Surrogate-model predictions

## P4/mmm MnAl(001) on P6/mmm YSi2(11-20)
ML-r2SCAN+rVV10 results
work of separation: 2.83 J/m²

## hexagonal MnSb (10-10)/cubic CaSe (100) stack
ML-r2SCAN+rVV10 results
remark: this method failed a lab check: work of separation
work of separation: 0.36 J/m²

## Fm-3m Au(110) on Pm-3m RbMnF3(100)
ML-r2SCAN+rVV10 results
remark: this method failed a lab check: work of separation
work of separation: 0.68 J/m²

## I4/mcm Ta2Ni(110) on Fm-3m PaN(100)
ML-r2SCAN+rVV10 results
work of separation: 3.46 J/m²

## Fd-3m LaRu2(100) on Fm-3m TbN(100)
ML-r2SCAN+rVV10 results
remark: this method failed a lab check: work of separation
work of separation: 2.19 J/m²

## hexagonal SrP (10-10)/cubic Ge (100) stack
ML-r2SCAN+rVV10 results
work of separation: 1.6 J/m²

## high-temperature hexagonal BaAl2O4 (0001)/rhombohedral InSe (0001) stack
ML-r2SCAN+rVV10 results
work of separation: 0.36 J/m²

## cubic pyrochlore Ca2Ta2O7 (100)/cubic Rb2TeCl6 (100) stack
ML-r2SCAN+rVV10 results
work of separation: 0.75 J/m²